ordered K0.75Rb0.25I (Im-3m, no. 229) | ML-HSE06 | predicted band gap: 4.83 eV